Estimated by a model fitted to DFT

iron rhodium (100) on a tin (110) substrate / estimated r2SCAN+rVV10 / work of separation 2.81 J/m²
Im-3m Fe(110) on Im-3m W(110) / estimated r2SCAN+rVV10 / work of separation 5.38 J/m²
silver sulfate (001) on a SrBiO₃ (011) substrate / estimated r2SCAN+rVV10 / work of separation 1.12 J/m²
Hf₃Ge (110) on a bcc tungsten (110) substrate / estimated r2SCAN+rVV10 / work of separation 5.05 J/m²